Ti$_2$ZrMg$_3$O$_9$ (Cm), Er atom occupying a Zr lattice site (Er$_{Zr}$) by ML-r2SCAN with HSE06 band edges (remark: further charges may be stable; 4f levels left out) => transition level above valence band (0/-1) 1.01 eV